Estimated by a model fitted to DFT

| compound | theory | remark | ideal work of separation [J/m^2] |
|---|---|---|---|
| NbRu(101) on top of bcc tungsten(111) | ML-estimated r²SCAN+rVV10 | - | 5.02 |
| PtSb(10-10) on top of Ti2AlC(0001) | ML-estimated r²SCAN+rVV10 | - | 3.5 |
| aluminum(110) on top of iridium triarsenide (110) | ML-estimated r²SCAN+rVV10 | this method failed a lab check: work of separation | 2.35 |
| FeNi(001) on top of thorium disulfide (001) | ML-estimated r²SCAN+rVV10 | this method failed a lab check: work of separation | 1.99 |
| Au(001) on Ni2B(101) (CuAl2 structure) | ML-estimated r²SCAN+rVV10 | this method has passed no lab check, and failed one on pairs that react | 3.03 |
| cadmium(0001) in contact with silicon nitride (0001) (β-silicon nitride structure) | ML-estimated r²SCAN+rVV10 | this method failed its lab check | 0.94 |
| La4Ti3O12(10-14) on top of rhodium(III) oxide (100) | ML-estimated r²SCAN+rVV10 | - | 1.75 |
| zinc(0001) on top of cesium chloride (110) | ML-estimated r²SCAN+rVV10 | this method failed a lab check: work of separation | 0.35 |